Surrogate-model predictions

Within ML-estimated r2SCAN+rVV10, Pm-3m NbRh3(100) on P63/mmc Ti3AlC2(0001) is found to have a W_sep of 5.65 J/m2.
Within ML-estimated r2SCAN+rVV10, K (110) [Im-3m] on Cu2SnTe3 (101) [Imm2] is found to have a W_sep of 0.88 J/m2.
Within ML-estimated r2SCAN+rVV10, YGe3 (021) [Cmcm] on Cr (110) [Im-3m] is found to have a W_sep of 2.75 J/m2.
Within ML-estimated r2SCAN+rVV10, Sb (0001) [R-3m] on HgCdO2 (010) [C2/m] (remark: this method failed a lab check: work of separation) is found to have a W_sep of 0.56 J/m2.
Pr2O2Te (101) [I4/mmm] on CdAs2 (100) [I4122] was studied in ML-estimated r2SCAN+rVV10, where its W_sep equals 0.7 J/m2.
P4/mbm Nb3Si2(100) on Pnnm Zr2Se(100) was studied in ML-estimated r2SCAN+rVV10, where its W_sep equals 2.3 J/m2.
Within ML-estimated r2SCAN+rVV10, P-3m1 PtSe2(0001) on Im-3m Cr(111) is found to have a W_sep of 1.95 J/m2.
Within ML-estimated r2SCAN+rVV10, Pt3Si (11-1) [C2/m] on LiH (100) [Fm-3m] (remark: this method failed a lab check: work of separation) is found to have a W_sep of 1.56 J/m2.
PbSe (111) [Fm-3m] on Si3N4 (0001) [P63/m] was studied in ML-estimated r2SCAN+rVV10, where its W_sep equals 1.33 J/m2.
Within ML-estimated r2SCAN+rVV10, a film of Cu (001) on rutile-structured ZnF2 (110) (remark: this method failed a lab check: a work of adhesion's change between two substrates) is found to have a W_sep of 0.74 J/m2.
Fe (100) [Im-3m] on V5Si3 (100) [I4/mcm] was studied in ML-estimated r2SCAN+rVV10, where its W_sep equals 4.79 J/m2.
Within ML-estimated r2SCAN+rVV10, SrNbO3 (101) [Pnma] on CaSnO3 (010) [Pnma] (remark: this method failed a lab check: work of separation) is found to have a W_sep of 3.08 J/m2.
Within ML-estimated r2SCAN+rVV10, a film of Ag (001) on Al-ended 211 MAX-structured Ta2AlC (0001) (remark: this method has passed no lab check, and failed one on pairs that react) is found to have a W_sep of 2.68 J/m2.
MoP (10-10) [P-6m2] on PtSn2 (110) [Fm-3m] was studied in ML-estimated r2SCAN+rVV10, where its W_sep equals 1.36 J/m2.
Within ML-estimated r2SCAN+rVV10, Ni5Ge3 (100) [C2] on NbTe4 (100) [P4/mcc] is found to have a W_sep of 1.84 J/m2.
Cmcm CaAg(010) on Pm-3m SrTiO3(100) was studied in ML-estimated r2SCAN+rVV10 (remark: this method failed a lab check: work of separation), where its W_sep equals 2.04 J/m2.